Estimated by a model fitted to DFT

At the ML-predicted DFT-HSE06 level, a pair made of the chromium interstitial and nitrogen replacing oxygen (Cr<sub>i</sub>–N<sub>O</sub>) in quartz (SiO<sub>2</sub>) in No. 154 (remark: shallow levels aren't counted) shows a trap level E<sub>t</sub> − E<sub>v</sub> (0/-) of 6.32 eV. At the surrogate DFT-HSE06 level, a pair made of silicon replacing aluminum and sodium replacing aluminum (SiAl–NaAl) in theta-Al<sub>2</sub>O<sub>3</sub> (remark: shallow levels aren't counted) shows a trap level E<sub>t</sub> − E<sub>v</sub> (+/0) of 0.76 eV. According to ML-DFT-HSE06, a pair made of tantalum replacing molybdenum and copper replacing molybdenum (TaMo–CuMo) in 2H-MoS<sub>2</sub> in No. 194 (remark: shallow levels aren't counted) has a trap level E<sub>t</sub> − E<sub>v</sub> (0/-) of 0.22 eV. At the surrogate DFT-HSE06 level, a pair made of a vacancy on the gallium sublattice and molybdenum replacing gallium (VGa–MoGa) in ZB GaAs (remark: shallow levels aren't counted) shows a trap level E<sub>t</sub> − E<sub>v</sub> (+/0) of 0.01 eV. According to ML-DFT-HSE06, a pair made of the chromium interstitial and nickel replacing titanium (Cr<sub>i</sub>–Ni<sub>Ti</sub>) in anatase (TiO<sub>2</sub>) (remark: shallow levels aren't counted) has a trap level E<sub>t</sub> − E<sub>v</sub> (4+/2+) of 1.37 eV. According to surrogate DFT-HSE06, a pair made of the chromium interstitial and fluorine replacing oxygen (Cr<sub>i</sub>–F<sub>O</sub>) in ferroelectric orthorhombic HfO<sub>2</sub> (remark: shallow levels aren't counted) has a trap level E<sub>t</sub> − E<sub>v</sub> (0/-) of 5.01 eV. According to ML-DFT-HSE06, a pair made of indium replacing silicon and gallium replacing silicon (InSi–GaSi) in β-Si<sub>3</sub>N<sub>4</sub> (remark: shallow levels aren't counted) has a trap level E<sub>t</sub> − E<sub>v</sub> (0/-) of 0.62 eV. According to estimated DFT-HSE06, a pair made of tungsten replacing gallium and selenium replacing nitrogen (WGa–SeN) in wurtzite GaN (remark: shallow levels aren't counted) has a trap level E<sub>t</sub> − E<sub>v</sub> (4+/3+) of 0.63 eV. At the ML-predicted DFT-HSE06 level, interstitial C next to interstitial Fe in hexagonal La2O3 in P-3m1 (remark: shallow levels aren't counted) shows a trap level E<sub>t</sub> − E<sub>v</sub> (5+/3+) of 2.63 eV. At the ML-estimated DFT-HSE06 level, a pair made of silicon replacing gallium and silver replacing gallium (SiGa–AgGa) in beta-Ga<sub>2</sub>O<sub>3</sub> in No. 12 (remark: shallow levels aren't counted) shows a trap level E<sub>t</sub> − E<sub>v</sub> (+/0) of 1.18 eV. At the ML-DFT-HSE06 level, I on N's site next to Sb on Si's site in Si2N2O in Cmc21 (remark: shallow levels aren't counted) shows a trap level E<sub>t</sub> − E<sub>v</sub> (2-/3-) of 6.37 eV. According to ML-estimated DFT-HSE06, a pair made of scandium replacing zirconium and gallium replacing hafnium (ScZr–GaHf) in HfZrO<sub>4</sub> in No. 7 (ordered alloy structure) (remark: shallow levels aren't counted) has a trap level E<sub>t</sub> − E<sub>v</sub> (2-/4-) of 5.41 eV.